# Output of a DFT surrogate for real and hypothetical materials (not calculations)

amorphous Si67Al23La10 oxynitride with 40% N by ML-r2SCAN (remark: a learned potential made the glass) -> energy of formation (E_form) -2.24 eV per atom
amorphous Se66Mg34 oxynitride with 20% N by ML-r2SCAN (remark: a learned potential made the glass) -> energy of formation (E_form) -1.69 eV per atom
a-Ga0.68Al0.32O1.5 by ML-r2SCAN (remark: a learned potential made the glass) -> energy of formation (E_form) -2.52 eV per atom
amorphous Si46La38Al16 oxynitride with 31% N by ML-r2SCAN (remark: a learned potential made the glass) -> energy of formation (E_form) -2.67 eV per atom
amorphous Si59Al41 oxynitride with 38% N by ML-r2SCAN (remark: a learned potential made the glass) -> energy of formation (E_form) -2.21 eV per atom
a-Si0.7Al0.26Ti0.04O1.87 by ML-r2SCAN (remark: a learned potential made the glass) -> energy of formation (E_form) -2.96 eV per atom
a-Ga50S41Sb9 by ML-r2SCAN+D3 (remark: a learned potential made the glass) -> energy of formation (E_form) -0.53 eV per atom
a-Ga4Se88Si8 by ML-r2SCAN+D3 (remark: a learned potential made the glass) -> energy of formation (E_form) -0.08 eV per atom
amorphous Al48Y33Sb19 oxide by ML-r2SCAN (remark: a learned potential made the glass) -> energy of formation (E_form) -3.05 eV per atom
a-Mg0.51Sc0.22Si0.19Ti0.08O1.38 by ML-r2SCAN (remark: a learned potential made the glass) -> energy of formation (E_form) -3.10 eV per atom
a-SiTiOxNy (Si:Ti = 84:16, O:N = 81:19) by ML-r2SCAN (remark: a learned potential made the glass) -> energy of formation (E_form) -2.52 eV per atom
a-Si0.62Sc0.36Ti0.02O1.82 by ML-r2SCAN (remark: a learned potential made the glass) -> energy of formation (E_form) -3.16 eV per atom
a-TaSiAlOxNy (Ta:Si:Al = 46:43:11, O:N = 65:35) by ML-r2SCAN (remark: a learned potential made the glass) -> energy of formation (E_form) -2.18 eV per atom
a-As13Se59Si11Te17 by ML-r2SCAN+D3 (remark: a learned potential made the glass) -> energy of formation (E_form) -0.10 eV per atom
a-Sr0.43Si0.38Sc0.1Al0.09O1.475 by ML-r2SCAN (remark: a learned potential made the glass) -> energy of formation (E_form) -3.24 eV per atom
amorphous Si94Ti6 oxynitride with 17% N by ML-r2SCAN (remark: a learned potential made the glass) -> energy of formation (E_form) -2.54 eV per atom